formula & space group & case & theory & remark & result \\
\hline
Zr4W2Ta3 & P-3m1 & - & ML-DFT-r2SCAN & - & B0 153 GPa \\
Zr3W/ZrO2 interface, interfacial oxygen 2 nm⁻² & - & - & ML-DFT-r2SCAN & a learned potential made the glass & ideal work of separation with unrelaxed surfaces 4.03 J m-2 \\
HgZn17NiSb18 & Pmn2_1 & (010)-oriented surface & ML-DFT-r2SCAN & - & surface energy per unit area 0.39 J m-2 \\
FeZn4Cu & P1 & - & ML-DFT-r2SCAN & - & Drude plasma frequency 4.23 eV \\
Ta3VBi4 & I4_1/amd & - & ML-DFT-r2SCAN & - & ΔHf 0.10 eV per atom \\
ZnSiN2 (010)/BaS (100) heterostructure, lattice match 2 & - & - & ML-r2SCAN+rVV10 with HSE06 band edges & - & VBO (film − the substrate) -0.41 eV \\
P-4m2 InGaP2(112) [zincblende (110)] on F-43m ZnSe(110) & - & - & ML-r2SCAN+rVV10 with HSE06 band edges & - & VBO (film − the substrate) 0.57 eV \\
C8H7EuO9S & P-1 & - & ML-DFT-HSE06 & - & estimated band gap 2.24 eV \\
Hf3Ge2/GaSb (001) interface & - & - & ML-DFT-r2SCAN & - & interfacial energy 0.71 J m-2 \\
Zn2SnGeP4 & I-4 & Ga replacing Ge & ML-DFT-HSE06 & further charges may be stable & charge-state transition level (0/-1) referenced to the VBM 0.03 eV \\
Rb6Ti8Ge4O27 & P2_1/c & - & ML-DFT-r2SCAN & without LO-TO splitting & top zone-centre optical mode 953 cm⁻¹ \\
Ba3PbSe4 & Pmmm & - & ML-HSEsol & without LO-TO splitting & top zone-centre optical mode 143 cm⁻¹ \\
SrTi2O5 & Cmmm & - & ML-DFT-r2SCAN & - & ΔHf -3.37 eV per atom \\
La8Lu2Bi9 & P4mm & - & ML-r2SCAN+rVV10 & - & ΔHf -1.13 eV per atom \\
Mg0.49Si0.42Zr0.09O1.51 glass & - & - & ML-r2SCAN+rVV10 & a learned potential made the glass & per-atom formation energy -3.06 eV per atom \\
FeAu4Si2 & R-3m & - & ML-DFT-PBEsol & - & electron-phonon resistivity at 300 K 28.4 uOhm cm \\
ScInN & P4/nmm & neutral N vacancy, N-rich & ML-DFT-r2SCAN & - & E_form 3.05 eV \\
film of Pd (001) on corundum-structured Al2O3 (01−12) & - & - & ML-r2SCAN+rVV10 with HSE06 band edges & - & Schottky barrier Φn 4.65 eV \\
TaI2Cl2 & Immm & S replacing Cl & ML-r2SCAN+rVV10 with HSE06 band edges & further charges may be stable & charge-state transition level (0/-1) referenced to the VBM 1.15 eV \\
Ti2OSe2 & P-3m1 & - & ML-r2SCAN+rVV10 & - & estimated band gap 0.00 eV \\
amorphous SiO2/HfO2 stack with an oxide layer whose cations are 75% cesium and 25% tantalum & - & - & ML-DFT-r2SCAN & a learned potential made the glass; this method failed a lab check; the HfO2 is largely crystalline & Vth change -1.679 V \\
Sr2Pt3Ge5 & Ibam & - & ML-DFT-r2SCAN & - & estimated band gap 0.00 eV \\
MnPt2Al4 & R-3m & - & ML-DFT-r2SCAN & - & modulus of rigidity (G) 74 GPa \\
TeSO4 & Cc & N replacing Te & an ML model of the study of a defect (r2SCAN, against HSE06's band edges) & further charges may be stable & mid-gap defect formation energy in the most favourable chemical-potential limit 3.14 eV \\
P-3m1 ThCu2P2(0001) on Fm-3m SrO(100) & - & - & ML-r2SCAN+rVV10 & this method failed a lab check & ideal work of separation (W_sep) 0.83 J m-2 \\
barium carbonate & Pnma & migration of the Ba vacancy, ion charge: 2, path: the easiest & ML-HSE06 on a learned potential's paths & - & migration energy 1.03 eV \\
Ta2Nb2SnPdO12 & C2/c & - & ML-DFT-r2SCAN & - & estimated band gap 1.15 eV \\
MgCuP & Pnma & O replacing P & ML-DFT-HSE06 & further charges may be stable & charge-state transition level (0/-1) referenced to the VBM 0.40 eV \\
amorphous Al84Y16 oxide & - & - & ML-r2SCAN with HSE06's shift & a learned potential made the glass; this method failed a lab check & estimated Tauc gap 5.81 eV \\
Ga7InP8 & F-43m & paired In-on-Ga and Ga-on-In antisites, charge: 0 & ML-DFT-r2SCAN & - & energy cost of swapping two nearby atoms -0.05 eV \\
InGaSb2 (001) [zincblende (100)]/B6P (10-11) & - & - & ML-r2SCAN+rVV10 & this method failed a lab check & ideal work of separation (W_sep) 1.82 J m-2 \\
Ti3SiC2/ZnS (110) interface & - & - & ML-r2SCAN with HSE06 band edges & this method failed a lab check & Schottky barrier Φn 1.09 eV \\